Output of a DFT surrogate for possibly hypothetical materials (not first-principles results)

LuNbO4 in C2/c, (11-1) surface, from the bulk band edges | ML-r2SCAN | electron affinity 1.78 eV
Ca4RhZn3 in #25 | ML-r2SCAN | reflectance (dip in reflectance) 53.4 %